Rough figures, taken from calculations and perturbed at random.

For Ag migration by the interstitial mechanism in SiC (P63mc, 4H, charge +1), the migration energy for two-dimensional diffusion in the (0 0 1) plane expected from approximate HSE06 is 0.03 eV.
Density functional theory with approximate r2SCAN puts the migration energy for two-dimensional diffusion in the (1 0 1̄) plane for diffusion of Ti-site Hf via Ti vacancies in anatase titanium dioxide (charge state -4) (remark: The r2SCAN search in 216 sites also met a path whose top is at only about 2.3 eV) at 2.40 eV.
Based on approximate r2SCAN, the migration energy for two-dimensional diffusion in the (0 0 1) plane for Pd interstitial migration in wurtzite beryllium oxide (charge state 0) is estimated at 1.11 eV.
For Pd migration by the interstitial mechanism in ZnO (P63mc, wurtzite, charge 0), the approximate r2SCAN migration barrier for 3D diffusion is about 1.74 eV.
